Estimates, from a fitted model

For each compound: ML-estimated Debye temperature θ_D [K]; ML-estimated T_m [K]; ML-estimated bulk modulus B [GPa]; ML-estimated thermal conductivity [W/(m K)]
Ti4Ga20Sb: 307, 872, 85, 15.2
CuSiNi: 430, 1212, 162, 41.4
MoCr: 510, 2386, 208, 104
HfRu2: 311, 2343, 243, 10.6
Nb4SiRu: 420, 2288, 225, 12.9
Pd5AuSn (P4/mmm): 255, 1440, 167, 45.0
Mn2.0855Zr0.0645Ir5B2: 301, 1799, 264, 10.3
Ti2In8Pt: 211, 1143, 86, 16.0